Co9Ge12Ni7Ru2W2(100) (P4/mmm) by ML-DFT (r2SCAN) → vacuum work function 4.7 eV
glassy Te0.36Ge0.25As0.22Si0.1Se0.07 by ML-r2SCAN+D3 (remark: a learned potential made the glass) → energy of formation 0.0 eV/atom
amorphous In56Ag28As16 oxide by ML-r2SCAN+rVV10 (remark: a learned potential made the glass) → formation energy E_f -1.5 eV/atom
amorphous Hf48Ni27Al25 oxide by ML-r2SCAN with HSE06's shift (remark: a learned potential made the glass; this method failed a lab check) → estimated Tauc band gap 4.9 eV
P4PaSr2Y(101) (P2/m), from the bulk band edges by ML-r2SCAN+rVV10 → ionization potential 3.8 eV
GaAs1−xPx (x = 0.125)/In0.125Al0.75Ga0.125P0.8125Sb0.1875 heterojunction grown on Ge(110) by ML-HSE06 + spin-orbit coupling (remark: this method failed a lab check) → valence-band edge of GaAs0.875P0.125 above that of In0.125Al0.75Ga0.125P0.8125Sb0.1875 0.4 eV
Li3TeO3(OH) (2L) by ML-r2SCAN+rVV10 (remark: this method failed a lab check) → ideal work of separation 0.29 J m⁻²
Ge3HfO9Tl2(10-10) (P63/m) by ML-DFT (r2SCAN) → ionization potential 6.4 eV
Zn4OSe3 (R3m), Ga on Zn's site, in the growth that favours it most by ML-r2SCAN+rVV10 with HSE06 band edges (remark: further charges may be stable) → formation energy for E_F in the middle of the band gap 0.3 eV
AsMgPSi (I212121), lithium interstitial (Li_i) by an ML model of the study of a defect (r2SCAN, against HSE06's band edges) (remark: further charges may be stable) → defect formation energy for a midgap Fermi level, minimized over the allowed atomic chemical potentials 0.5 eV
monolayer Bi2Se3 on W(111) by ML-r2SCAN+rVV10 with HSE06 band edges (remark: this method failed a lab check) → n-type SBH -0.5 eV
P63/mmc MgMoN2(10-10)/Fd-3m CoCr2O4(100) stack by ML-r2SCAN+rVV10 (remark: this method failed a lab check) → work of separation W_sep 2.1 J m⁻²
BrCoF6Fe (P42nm) by ML-r2SCAN+U → electron band mass 8 m₀
LaSnAs2O2 (I4/mmm), neutral La vacancy, La-rich by ML-DFT (r2SCAN) → formation energy 9.0 eV
Ba3Al2(PO4)4 (P-1), (-111) surface by ML-DFT (r2SCAN) → surface energy σ 0.6 J m⁻²
GaGeNb4 (P-6m2) by ML-DFT (r2SCAN) → E_form -0.3 eV/atom
InS6Y3 (Cmm2) by ML-HSE06 with spin-orbit coupling → estimated E_g 2.8 eV
Bi2SiO5 (Cmc21) by ML-DFT (r2SCAN) → electron band mass 0.5 m₀
Co7Er3Mn2 (R-3m) by ML-DFT (r2SCAN) → E_form -0.2 eV/atom
Pm-3m NdZn(100)/Fm-3m NaBr(100) stack, lattice match 2 by ML-r2SCAN+rVV10 (remark: this method failed a lab check) → work of separation W_sep 0.5 J m⁻²
Lu2Bi2O7 (Fd-3m) by ML-hybrid DFT (HSE06) → estimated E_g 0.0 eV
ScSe3Sn (Cmc21) by ML-r2SCAN+rVV10 → incompressibility 35 GPa
Ta6Al7 (R-3m), (01-12) surface by ML-DFT (r2SCAN) → adsorption energy E_ads of H at the r2SCAN level -1.0 eV
glassy Sn0.68Zn0.17Zr0.15O1.83 by ML-DFT (r2SCAN) (remark: a learned potential made the glass) → dielectric constant κ (static) 16
P-3m1 La2O3(0001)/I4/mmm Bi2O2Se(103) stack by ML-r2SCAN+rVV10 (remark: this method failed a lab check) → work of separation W_sep 0.9 J m⁻²
Sc2Pd3Cu (P-3m1), (0001) surface by ML-DFT (r2SCAN) → vacuum work function 4.2 eV
Br6Li2Se (R-3) by ML-hybrid DFT (HSE06) → estimated E_g 3.1 eV
Ge3Ir2S3 (R-3), phosphorus substituting for sulfur (P_S) by ML-hybrid DFT (HSE06) (remark: further charges may be stable) → acceptor ionization energy (0/1-) 0.0 eV
Sr2MnGe2O7 (P-421m) by ML-hybrid DFT (HSE06) → ε_inf 2.9
AlB2N3 (P63/m) by ML-DFT (r2SCAN) → estimated E_g 3.9 eV
InFeS3 (2L) by ML-r2SCAN+rVV10 (remark: this method failed a lab check) → ideal work of separation 0.30 J m⁻²
P-4m2 Ga2AsP(100) [zincblende (110)] on I41/amd In2S3(001) by ML-r2SCAN+rVV10 with HSE06 band edges → valence-band edge of Ga2AsP above that of In2S3 1.4 eV